The following values are all machine-learning estimates of the named functional's results, rather than calculations or measurements. Some random noise has been added.

System: the Pd(111)/BaO-ended BaSnO3(001) (cubic perovskite structure) interface with 9.8e14 atoms/cm² of P (remark: this method failed a lab check: a work of adhesion's change between two substrates); functional: surrogate r2SCAN+rVV10; interfacial work of separation: 1.0 J/m2.
For Mg on a host lattice site at an interface site in the Zr3Au/Si(110) stack (remark: an idealized interface), the surrogate r2SCAN segregation energy (best interface site versus semiconductor bulk, negative values favour pile-up) is about -2.9 eV.
According to surrogate HSE06, the neutral-pair binding energy (positive when the pair is more stable than its separate neutral parts) for a defect pair in monolayer WSe2 with the Be-on-W substitution next to substitutional vanadium on the W site equals about 1.01 eV.
The surrogate r2SCAN data give the interface segregation energy (referenced to the dopant inside the semiconductor, negative if the best interface site attracts it) for P on the Ge sublattice sitting between the La film and the Ge(001) surface (remark: an idealized interface) as -3.3 eV.
Density functional theory with surrogate HSE06 puts the pair stabilization energy (energy saved by combining two neutral defects into a neutral complex) for the Ge-on-Ca substitution as a nearest neighbour of the Mn_i defect in fluorite CaF2 at 2.7 eV.
The segregation energy (negative when the best interface site is more stable than a site inside the semiconductor) for interstitial Co at the interface of Si(110) with an overlayer of Mo2C (remark: an idealized interface), according to surrogate r2SCAN, is -2.2 eV.
Within surrogate HSE06, the defect-pair binding energy for the first-neighbour pair formed by one Ru atom in place of a host Ge atom and Ta occupying one Ge site in Ge (remark: all defects neutral) comes to 1.8 eV.
For an extra Cu atom between lattice sites and an extra Na atom between lattice sites on neighbouring sites in β-Ga2O3 (remark: all defects neutral), the surrogate HSE06 pair binding energy is 0.5 eV.
When the defect in Si made by adding the Co_i defect to a vacancy whose nearest neighbours include one Mg (remark: all defects neutral) is treated with surrogate HSE06, the interstitial trapping energy is about 2.1 eV.
Surrogate HSE06 predicts the pair binding energy (neutral charge states, negative if unbound) for Ba occupying one Sn site adjacent to substitutional Ta on the Sn site in SnO2 to be about 2.82 eV.
According to surrogate HSE06, the neutral-pair binding energy for β-Ga2O3 with vanadium substituting for Ga sitting right next to the Bi_Ga substitutional defect equals 1.21 eV.
If you need the interface segregation energy (lowest-energy interface site minus semiconductor bulk site) for the Pd/SiGe(110) interface with substitutional N on the Si site (remark: an idealized interface), surrogate r2SCAN gives -2.20 eV.
The surrogate HSE06 prediction for the binding energy of a defect pair in wurtzite BeO with a single Sc atom replacing Be next to the Be vacancy (remark: all defects neutral) is 6.9 eV.
The short answer is that the surrogate r2SCAN+rVV10 relaxed interfacial work of separation for Ru(0001) on B-ended aluminium diboride-type HfB2(0001) with 1/3 ML of Cl trapped beneath the film (remark: this method has passed no lab check, and failed one on pairs that react) is 0.7 J/m2.
The value we adopt for the surrogate r2SCAN relaxed adhesion energy (work per area to split the interface, minimized over which surface keeps the impurity) of La(111)/B-ended aluminium diboride-type ZrB2(0001) with 7.7 atoms/nm² of Cl between film and substrate (remark: not checked against measurements) is 3.0 J/m².
The short answer is that the surrogate HSE06 neutral-pair binding energy for the nearest-neighbour pair of substitutional Bi and the N interstitial in germanium is 0.4 eV.
